compound, space group, case, functional, remark, result
NiAuS2, P63/mmc, "neutral S vacancy, S-rich", ML-r2SCAN+rVV10, -, formation energy E_f 2.05 eV
ZrNiGe, Pnma, -, ML-r2SCAN+rVV10, -, E_form -0.85 eV per atom
RbBa2N2F7, "P-1, No. 2", -, ML-DFT-r2SCAN, -, estimated E_gap 3.61 eV
NiCoSi2O6, "P21/c, No. 14", "neutral vacant oxygen site (Va_O), O-rich", ML-r2SCAN+U, -, formation energy E_f 5.72 eV
B2TeO6, "R-3, No. 148", -, ML-DFT-r2SCAN, -, ion-clamped dielectric constant (r²SCAN) 3.10
amorphous Ga43Si8Te15Se34, -, -, ML-r2SCAN with HSE06's shift, a learned potential made the glass; this method failed a lab check, estimated E_Tauc 1.34 eV
In12H10Mn2N4O10, "P21/c, No. 14", -, ML-r2SCAN+rVV10, -, E_form -0.98 eV per atom
InxGa1−xAs (x = 0.625)/InxAl1−xP (x = 0.75) heterostructure grown on GaSb(001), -, -, ML-HSE06+SOC, this method failed a lab check, Ec(In0.75Al0.25P) - Ec(In0.625Ga0.375As) 0.73 eV
Zr3BeN2, P63/mmc, "neutral Be vacancy, Be-rich", ML-DFT-r2SCAN, -, formation energy E_f 1.43 eV
SnO2, P42/mnm, Al on Sn's site, ML-r2SCAN with HSE06 band edges, further charges may be stable, E(0/-) - E_VBM 0.97 eV
La2Co, "Fd-3m, No. 227", -, ML-DFT-r2SCAN, -, intraband plasma frequency 2.92 eV
a-Ag0.03Ge0.11Sb0.19Se0.67, -, -, ML-r2SCAN+rVV10, a learned potential made the glass, elastic modulus (E) 18.0 GPa
Co2MnSe3, P21/m, -, ML-DFT-HSE06, -, estimated E_gap 0.05 eV
ZrSc2Ge3(112) surface, "Cmcm, No. 63", -, ML-DFT-r2SCAN, -, WF 4.13 eV
MoB2 (01-12)/SrF2 (111) junction, -, -, ML-r2SCAN+rVV10, this method failed a lab check, W_sep 0.81 J/m²
"a-SiO2/(Li,B)Ox/a-HfO2 (Li:B = 75:25 in the interlayer)", -, -, ML-DFT-r2SCAN, a learned potential made the glass; this method failed a lab check; the HfO2 is largely crystalline, Vth shift -0.806 V
Ru (0001)/SrMoO3 (110) interface, -, -, ML-r2SCAN+rVV10, this method failed a lab check, W_sep 2.40 J/m²
AlAs1−xPx (x = 0.4375)/In0.375Ga0.625As0.25P0.75 heterostructure grown on GaAs(001), -, -, ML-HSE06+SOC, this method failed a lab check, Ec(In0.375Ga0.625As0.25P0.75) - Ec(AlAs0.5625P0.4375) 0.17 eV
monolayer SnSe2 on CuZn(110), -, -, ML-r2SCAN+rVV10 with HSE06 band edges, this method failed a lab check, n-type Schottky barrier 0.28 eV
VWIr6, "P63, No. 173", -, ML-DFT-r2SCAN, -, E_form -0.44 eV per atom
scandium(III) carbonate, "I213, No. 199", -, ML-DFT-HSE06, -, high-frequency dielectric constant ε∞ 2.70
Ba16Sr7ZnBi16, "R-3, No. 148", -, ML-r2SCAN+rVV10, -, shear modulus μ 14.4 GPa
AgSO4, C2/c, -, ML-DFT-r2SCAN, without LO-TO splitting, maximum zone-center phonon frequency (no LO-TO splitting) 1136 1/cm
Ge–Si0.6Sc0.4O1.54N0.17 interface, -, -, ML-r2SCAN with hybrid band edges, a learned potential made the glass; this method failed a lab check, Ec(Si0.6Sc0.4O1.54N0.17) - Ec(Ge) 3.40 eV
Sm10S19, P42/n, "N on S's site, in the growth that favours it most", ML-r2SCAN+rVV10 with HSE06 band edges, further charges may be stable, E_form (EF at midgap) 2.94 eV
Co0.68B0.28C0.04 amorphous alloy, -, -, ML-DFT-r2SCAN, a learned potential made the glass; the modulus is about 15% above a fully relaxed glass's, elastic modulus (E) 203 GPa
CuZn (110)/MgO (001) interface, -, -, ML-r2SCAN+rVV10, this method failed a lab check, W_sep 0.61 J/m²
NbZnGa7FeSi3, "P21/c, No. 14", -, ML-DFT-r2SCAN, -, E_form -0.08 eV per atom
Ca2Mg2GeSi, P4mm, "Rb on Ca's site, in the growth that favours it most", ML-r2SCAN with HSE06 band edges, further charges may be stable, E_form (EF at midgap) 0.89 eV
ZrAg on InGaAs2(110), -, -, ML-r2SCAN with HSE06 band edges, this method failed a lab check, n-type Schottky barrier -0.13 eV
Ga4IrPd2Pt, P21/m, -, ML-DFT-HSE06, -, estimated E_gap 0.00 eV
Mg2TeS4, "Fdd2, No. 43", "Te_Mg–Mg_Te double antisite, charge: 0", ML-r2SCAN+rVV10, -, swap energy ΔE_swap for two nearby atoms 1.64 eV